Predictions of a model fitted to DFT for materials that may not exist (not first-principles results):

| Crystal | Space group | Case | Theory | Result |
|---|---|---|---|---|
| TlAuS (001) surface | P4_2/nmc, #137 | from the bulk band edges | ML-hybrid DFT (HSE06) | ionization energy 4.56 eV |
| Zr2SbC (0001) surface | P6_3/mmc, #194 | - | ML-r²SCAN+rVV10 | surface energy σ 1.66 J/m² |